Learned estimates of DFT results:

amorphous Ge0.6Ga0.4O1.2/4H-SiC interface | ML-r2SCAN with hybrid band edges (remark: a learned potential made the glass; this method failed a lab check) | electron tunneling barrier -0.6 eV
amorphous ZrO2/InP interface | ML-r2SCAN with hybrid band edges (remark: a learned potential made the glass; this method failed a lab check) | electron tunneling barrier 2.1 eV
amorphous PLaO4/GaN interface | ML-r2SCAN with hybrid band edges (remark: a learned potential made the glass; this method failed a lab check) | electron tunneling barrier 3.4 eV
amorphous Ta0.8Zr0.2O2.4/InP interface | ML-r2SCAN with hybrid band edges (remark: a learned potential made the glass; this method failed a lab check) | electron tunneling barrier 1.9 eV
amorphous Y0.9Si0.1O1.55/MoS2 monolayer interface | ML-r2SCAN with hybrid band edges (remark: a learned potential made the glass; this method failed a lab check) | electron tunneling barrier 3.5 eV
amorphous B0.7Ca0.3O1.35/Si interface | ML-r2SCAN with hybrid band edges (remark: a learned potential made the glass; this method failed a lab check) | electron tunneling barrier 2.6 eV
amorphous Nd0.6Ga0.4O0.91N0.39/GaN interface | ML-r2SCAN with hybrid band edges (remark: a learned potential made the glass; this method failed a lab check; 4f levels left out) | electron tunneling barrier 0.8 eV
amorphous Zr0.9Pr0.1O1.95/GaN interface | ML-r2SCAN with hybrid band edges (remark: a learned potential made the glass; this method failed a lab check; 4f levels left out) | electron tunneling barrier 1.4 eV